Pm-3n Mo3Ga(111) on P42/mnm TaO2(100)
functional: ML-r2SCAN+rVV10
remark: this method failed a lab check
work of interfacial separation: 2.42 J m⁻²